Rough figures, taken from calculations and perturbed at random.

In this work, the binding energy (positive if they attract) (Al_Hf(-1) + F_O(+1) → Al_Hf–F_O(0)) for O-site F next to Hf-site Al in hafnium zirconate (Pc, no. 7, alloy in an ordered configuration) at the approximate HSE06 hybrid DFT level is 0.7 eV.
In approximate r²SCAN (VASP, relaxed, spin orbit: False), the segregation energy from the bulk associated with In-doped a-Ti₀.₅₀Si₀.₅₀/Si contact sample 11 (dopant on Si site 4, layer 4, coordination: 1 Ti + 4 Si) is about -1.06 eV.
Using approximate HSE06 hybrid DFT, we find that the segregation energy (from the interior of GaAs) for substitutional Se on the As site at the Al₀.₂₅Ga₀.₇₅As/GaAs(001) interface (2D concentration of 1.56×10¹⁴ atoms per cm²) is about 0.0 eV.
Approximate r²SCAN+rVV10 with HSE06 band edges predicts the conduction offset (film less substrate) for tetragonal HfO₂(101)/Ga₂S₃(010) to be about 0.95 eV.
